YCuS₂ (101) with a HfN (100) overlayer by ML-r2SCAN+rVV10 (remark: this method failed a lab check) => interface separation energy 1.2 J/m^2
ScCl₃ (0001) with an In (110) overlayer by ML-r2SCAN+rVV10 (remark: this method failed a lab check) => interface separation energy 0.2 J/m^2
P63/mmc Ti(0001) on F-43m ScPtSb(110) by ML-r2SCAN+rVV10 (remark: this method failed a lab check) => interface separation energy 3.2 J/m^2
PbS (100) with a TiC (100) overlayer by ML-r2SCAN+rVV10 (remark: this method failed a lab check) => interface separation energy 0.8 J/m^2
TaTe₂ (201̄) with an Ag (111) overlayer, lattice match 2 by ML-r2SCAN+rVV10 (remark: this method failed a lab check) => interface separation energy 0.9 J/m^2
Te (101̄0) with a ZrRu (100) overlayer by ML-r2SCAN+rVV10 (remark: this method failed a lab check) => interface separation energy 3.4 J/m^2
Fm-3m VN(100) on Fdd2 Ag2O3(010) by ML-r2SCAN+rVV10 (remark: this method failed a lab check) => interface separation energy 5.1 J/m^2
Fm-3m RbBr(110) on Pm-3m SrTiO3(110) by ML-r2SCAN+rVV10 (remark: this method failed a lab check) => interface separation energy 0.5 J/m^2
Ru (0001) with a TiN (100) overlayer by ML-r2SCAN+rVV10 (remark: this method failed a lab check) => interface separation energy 2.8 J/m^2
tetragonal YSi₂ (001) with a WSe₂ (0001) overlayer by ML-r2SCAN+rVV10 (remark: this method failed a lab check) => interface separation energy 0.4 J/m^2
BaSiN₂ (010) with a ScSi (111) overlayer by ML-r2SCAN+rVV10 (remark: this method failed a lab check) => interface separation energy 0.5 J/m^2
Fm-3m Au(111) on P63/mmc K3P(0001) by ML-r2SCAN+rVV10 (remark: this method failed a lab check) => interface separation energy 0.9 J/m^2
P21/c HfO2(11-1) on P-3m1 ZrSe2(0001) by ML-r2SCAN+rVV10 (remark: this method failed a lab check) => interface separation energy 0.4 J/m^2
P4/mmm FePd(101) on C2/c Li3TaO4(010) by ML-r2SCAN+rVV10 (remark: this method failed a lab check) => interface separation energy 1.0 J/m^2
CuGaTe₂ (103) with a LiO (101̄2) overlayer, lattice match 3 by ML-r2SCAN+rVV10 (remark: this method failed a lab check) => interface separation energy 1.1 J/m^2
CaZn₂P₂ (101̄1) with a PtO₂ (010) overlayer by ML-r2SCAN+rVV10 (remark: this method failed a lab check) => interface separation energy 1.8 J/m^2